Formula, Space group, Case, Functional, Result
Sc3CS2, Immm, (130) surface, ML-r²SCAN, vacuum work function 3.0 eV
monoclinic Te₂H₆BaN₈S₄, "C2/c, no. 15", "neutral Va(Te), Te-rich", ML-r2SCAN+rVV10, energy of formation 0.9 eV